formula	symmetry	functional	elastic constant (C44) [GPa]
K5Y5Sn2Ge3Te8S12	P1	ML-r2SCAN+rVV10 and r2SCAN	13.4